crystal	theory	remark	work of separation [J/m²]
rhombohedral MgCN₂(011̄2) on hexagonal PtSn(101̄1)	ML-r2SCAN+rVV10	this method failed a lab check	0.75
hexagonal InN(112̄0) on cubic SrTe(100)	ML-r2SCAN+rVV10	this method failed a lab check	0.83
rhombohedral BaSnF₆(112̄0) on orthorhombic FeAs₂(101)	ML-r2SCAN+rVV10	this method failed a lab check	0.43
orthorhombic Co₂Si(100) on tetragonal TaTe₄(100)	ML-r2SCAN+rVV10	this method failed a lab check	2.14
cubic CdSe(110) on hexagonal AlN(112̄0), lattice match 2	ML-r2SCAN+rVV10	this method failed a lab check	0.71
Fm-3m Pt(100) on P42/n Zr3Ge(100)	ML-r2SCAN+rVV10	this method failed a lab check	5.64
tetragonal CuInS₂(103) on orthorhombic Ca₂Ge(001)	ML-r2SCAN+rVV10	this method failed a lab check	1.79
tetragonal Mo₅Ge₃(101) on trigonal SrZn₂As₂(0001), lattice match 2	ML-r2SCAN+rVV10	this method failed a lab check	1.99
monoclinic CoGe(110) on trigonal Pr₂O₂Se(0001)	ML-r2SCAN+rVV10	this method failed a lab check	1.34
orthorhombic Ru₅Si₃(110) on cubic K₂Se(110)	ML-r2SCAN+rVV10	this method failed a lab check	1.22
P-3m1 Ag2F(10-10) on Cmcm Ca3VN3(100)	ML-r2SCAN+rVV10	this method failed a lab check	1.99
P63mc BeO(10-10) on Pm-3m BaSnO3(100), fit 3	ML-r2SCAN+rVV10	this method failed a lab check	1.44